Values estimated by a neural network.

ML-r2SCAN+rVV10 predicts that trigonal ammonium hexafluorotitanate in #164 has a B_0 of 26.0 GPa.
ML-HSE06 predicts that tetragonal BaAc2ZnTe5 in #140 has an estimated energy band gap of 1.15 eV.
ML-r²SCAN predicts that cubic NaCs2GaF6 in #225 has a CBM effective mass of 0.50 m₀.
ML-HSE06 predicts that tetragonal SnTaS in #129 has an estimated energy band gap of 0.00 eV.
ML-r2SCAN+rVV10 gives tetragonal CsRb3H4 in #139 a hole mass of 0.85 m₀.
ML-HSE06 predicts that trigonal BaSr5As4 in #164 has an optical dielectric constant of 7.01.
ML-r²SCAN predicts that monoclinic Mg5Mn3Ga4Co3Ir24 in #12 has an estimated energy band gap of 0.00 eV.
an ML model of a learned potential predicts that a-Si20.9Al10.6Y7.9O43.1N17.6 has a ρ_mass of 3.30 g cm⁻³.
ML-r2SCAN+rVV10 predicts that Ca2SiO4(100)/RbGeI3(110) (remark: this method failed a lab check) has an interface separation energy of 0.42 J/m^2.
ML-r²SCAN predicts that ScCoReGa in F-43m has a formation enthalpy of -0.11 eV/atom.
ML-r2SCAN+rVV10 predicts that amorphous Sb43Ca29Sr17Y11 oxynitride with 26% N (remark: a learned potential made the glass) has a formation energy of -2.13 eV/atom.
ML-r²SCAN predicts that Er and Si on each other's sites in SiEr3 in P63/mmc (charge: 0) has a formation energy of a close antisite pair of 3.23 eV.
ML-HSE06 predicts that orthorhombic Cs2Sc3Ga2BiSe10 in #23 has an estimated energy band gap of 2.56 eV.
ML-r²SCAN predicts that triclinic AgRh(PO4)2 in #2 has an estimated energy band gap of 0.11 eV.
ML-r²SCAN gives tetragonal Ti4Fe3Ru in #123 a plasma energy of 3.52 eV.
ML-r2SCAN+rVV10 predicts that amorphous 85.1TeO2-14.9Ta2O5 (mol%) (remark: a learned potential made the glass) has a formation energy of -1.65 eV/atom.